Surrogate-model predictions

ML-estimated HSE06 gives a nearest-neighbor pair of an extra, interstitial Fe atom and Sn on the Ga site in hexagonal GaN a complex binding energy for total charge +1 of 0.06 eV.
ML-HSE06 predicts that Fe substituting for Hf paired with Y at a Hf site in monoclinic HfO2 (P21/c) has a binding energy of the neutral pair of 0.76 eV.